## In3Co3Cu10Bi2S14 (C2)
ML-r2SCAN+rVV10 results
shear elastic modulus: 26.8 GPa

## CoCr2S3Se (Imm2)
ML-r2SCAN meta-GGA results
shear elastic modulus: 44.4 GPa

## Ca-Rh-Be compound CaRh3Be2 (R-3m)
ML-r2SCAN meta-GGA results
shear elastic modulus: 59 GPa

## strontium platinum germanide (SrPtGe2) (P2_1/m)
ML-r2SCAN meta-GGA results
shear elastic modulus: 38.1 GPa

## scandium titanium vanadium oxide (ScTiVO6) (P2_12_12)
ML-r2SCAN meta-GGA results
shear elastic modulus: 78 GPa

## Zr-Y compound ZrY (Cmcm)
ML-DFT (PBEsol) results
shear elastic modulus: 31.5 GPa

## C7H13NO8 (P21)
ML-r2SCAN+rVV10 results
shear elastic modulus: 9.8 GPa

## STaRuO6 (P-31c)
ML-r2SCAN meta-GGA results
shear elastic modulus: 65 GPa